Estimates, from a fitted model

# ML-estimated volume per atom V₀ [Å³]; ML-estimated Debye temperature Θ_D [K]; ML-estimated bulk modulus B [gigapascals]
CsLiBr2: 32 160 16.3
SrYSn2: 30 230 48.2
Dy6MoO12: 13.5 410 151
TbAs0.97Sb0.03: 25 300 84
Dy3Si2I3O7: 19.2 260 60
Tl8C12Br3F: 21 170 33.9
CuPb3: 25 120 47.9
TaSn2N2: 16.3 280 100
SmVSe2O8: 13.4 360 62
NbNi13 (space group Fm-3c): 11.3 440 204
K3Cu4As3H12O19: 11.1 340 36.8
VCdRbO4: 16.5 290 51
AlH6Br0.95Cl0.05O4: 11.0 350 24.4
TeSbSe: 30 160 32.0
Mg3BH3O3Cl3: 13.4 390 38.2
PC2SeOF (space group Pca21): 17.6 190 9.2
Cs3P7Sr2O21: 16.7 320 34.8
PdAsRh: 14.6 280 173
Ce3Sb4Pt7: 21 200 127
CsCoB4O6F3: 12.5 410 49.9
Bi6As9Se4I10O20F65: 16.3 190 19.2
Nb0.92S0.08: 17.7 280 181
Y2AlGe2: 21 350 84
SrSiPb (space group Pbca): 29 210 40.8